Surrogate-model predictions

Interstitial Ta diffusion in SiC (space group F-43m) (3C, charge +2) was studied in estimated r2SCAN, where its activation energy for migration equals 1.79 eV.
A S_O substitution beside F replacing an O atom in polar orthorhombic HfO2 was studied in ML-estimated HSE06 (remark: shallow levels aren't counted), where its ε(+7/+5) above the valence band maximum equals 0.74 eV.